Approximate values from a learned model for materials that may not exist (not simulated directly).

At the ML-r²SCAN level, amorphous Ge59Nb41 oxide (remark: a learned potential made the glass) shows a static relative permittivity of 10.1.